Machine-learning estimates, not calculations

At the ML-estimated r²SCAN+rVV10 level, tetragonal tin(101) grown on tetragonal Hf3Ge2(100) shows a work of separation of 2.39 J/m². At the ML-estimated r²SCAN+rVV10 level, cubic Laves phase HfMo2(110) grown on hexagonal holmium(10-10) shows a work of separation of 3.64 J/m².